Estimates, from a fitted model

Columns: ML-estimated enthalpy of formation from the elements [eV atom⁻¹]; ML-estimated bulk modulus [GPa]; ML-estimated highest optical mode frequency [cm-1]
intermetallic CdCo3 0.10 140 257
bromine monofluoride -0.58 10 485
Ag2TeO4 -0.75 80 731
intermetallic YbNi3 -0.33 140 266
Ag8GeO6 -0.51 80 653
intermetallic HfBi (Cmcm) -0.43 90 173
intermetallic Na3Zn20 -0.09 61 250
lanthanum yttrium aluminum oxide (La0.83Y0.17AlO3) -3.7 190 771
Fm-3m VCo2Au -0.06 210 246
intermetallic Nb2Ga5 -0.32 130 287
Ti2Mg3 0.00 60 290
strontium hexafluorosilicate (R-3m) -3.8 63 737
beryllium selenate -1.5 34 983
Ag8SiSe6 -0.23 48 390
RbICl4 -1.0 10 316
KYbCF6 -3.1 30 985